Estimates for ideal, clean interfaces

{"formula": "film of La (111) on rutile-type TiO₂ (101)", "xc": "ML-estimated r2SCAN+rVV10", "remark": "this method failed a lab check: a work of adhesion's change between two substrates", "work of separation [J/m²]": 2.17}
{"formula": "Pt(001) on Y-ended YB2(11−21) (aluminium diboride structure)", "xc": "ML-estimated r2SCAN+rVV10", "remark": "this method has passed no lab check, and failed one on pairs that react", "work of separation [J/m²]": 4.15}
{"formula": "film of Bi (0001) on NbB (010)", "xc": "ML-estimated r2SCAN+rVV10", "remark": "this method has passed no lab check, and failed one on pairs that react", "work of separation [J/m²]": 1.67}
{"formula": "orthorhombic PtSi (100)/cubic YNi₂ (100) interface", "xc": "ML-estimated r2SCAN+rVV10", "work of separation [J/m²]": 3.94}
{"formula": "Cmcm HfGe2(021) on P63/mcm Zr5Al3C(10-10)", "xc": "ML-estimated r2SCAN+rVV10", "work of separation [J/m²]": 2.78}
{"formula": "tetragonal TaNi₂ (001)/cubic Cs₂TeBr₆ (111) interface", "xc": "ML-estimated r2SCAN+rVV10", "remark": "this method failed a lab check: work of separation", "work of separation [J/m²]": 1.11}
{"formula": "film of Pd (111) on V-ended V₂AlC (0001)", "xc": "ML-estimated r2SCAN+rVV10", "remark": "this method has passed no lab check, and failed one on pairs that react", "work of separation [J/m²]": 5.37}
{"formula": "tetragonal Ta₂Si (101)/orthorhombic HfSi (001) interface", "xc": "ML-estimated r2SCAN+rVV10", "work of separation [J/m²]": 3.37}
{"formula": "orthorhombic BaPd (010)/cubic Xe (110) interface", "xc": "ML-estimated r2SCAN+rVV10", "remark": "this method failed a lab check: work of separation", "work of separation [J/m²]": 0.15}
{"formula": "cubic NiMnSb (111)/hexagonal MoS₂ (0001) interface", "xc": "ML-estimated r2SCAN+rVV10", "remark": "this method failed a lab check: work of separation", "work of separation [J/m²]": 1.12}
{"formula": "tetragonal CoPt (101)/hexagonal MnAs (101̄0) interface", "xc": "ML-estimated r2SCAN+rVV10", "work of separation [J/m²]": 2.4}
{"formula": "tetragonal Si₃Ge (110) [diamond structure (100)]/tetragonal BaSrTi₂O₆ (110) [perovskite (100)] interface", "xc": "ML-estimated r2SCAN+rVV10", "work of separation [J/m²]": 1.86}
{"formula": "tetragonal CuInSe₂ (101)/hexagonal CdBr₂ (0001) interface", "xc": "ML-estimated r2SCAN+rVV10", "work of separation [J/m²]": 0.15}
{"formula": "orthorhombic IrSi (101)/tetragonal Gd₂BiO₂ (001) interface", "xc": "ML-estimated r2SCAN+rVV10", "work of separation [J/m²]": 2.8}
{"formula": "tetragonal Ba₂OTe (001)/orthorhombic Ba₂ZnBi₂ (010) interface", "xc": "ML-estimated r2SCAN+rVV10", "work of separation [J/m²]": 0.63}
{"formula": "I4/mmm WSi2(001) on Pna21 ZnSiN2(100)", "xc": "ML-estimated r2SCAN+rVV10", "remark": "this method failed a lab check: work of separation", "work of separation [J/m²]": 2.71}
{"formula": "monoclinic NbSb₂ (201̄)/tetragonal TiAl (001) interface", "xc": "ML-estimated r2SCAN+rVV10", "work of separation [J/m²]": 3.47}
{"formula": "W (110) (Im3̄m)/orthorhombic KO (010) interface", "xc": "ML-estimated r2SCAN+rVV10", "remark": "this method failed a lab check: work of separation", "work of separation [J/m²]": 0.51}
{"formula": "cubic RuAl (110)/cubic Lu₂O₃ (110) interface", "xc": "ML-estimated r2SCAN+rVV10", "remark": "this method failed a lab check: work of separation", "work of separation [J/m²]": 1.44}
{"formula": "cubic Ta (100)/tetragonal CuAu (101) interface", "xc": "ML-estimated r2SCAN+rVV10", "work of separation [J/m²]": 3.78}
{"formula": "monoclinic As₂Se₃ (010)/orthorhombic LaLuO₃ (100) interface", "xc": "ML-estimated r2SCAN+rVV10", "work of separation [J/m²]": 0.53}
{"formula": "cubic RbCaF₃ (110)/cubic GaAs (110) interface", "xc": "ML-estimated r2SCAN+rVV10", "work of separation [J/m²]": 0.67}
{"formula": "cubic LaCd (100)/hexagonal TaB₂ (101̄1) interface", "xc": "ML-estimated r2SCAN+rVV10", "work of separation [J/m²]": 2.57}
{"formula": "orthorhombic Nb₃B₄ (001)/rhombohedral Ga₂O₃ (011̄2) interface", "xc": "ML-estimated r2SCAN+rVV10", "remark": "this method failed a lab check: work of separation", "work of separation [J/m²]": 2.81}